# Surrogate-model predictions for possibly hypothetical materials (not simulated directly)

[ML-r²SCAN] Nb3Co20C6 (space group R-3m): formation enthalpy = 0.0 eV per atom
[ML-r2SCAN with HSE06's shift] a-HfZrCaYOx (Hf:Zr:Ca:Y = 47:30:16:7) (remark: a learned potential made the glass; this method failed a lab check): estimated optical band gap (Tauc) = 5.4 eV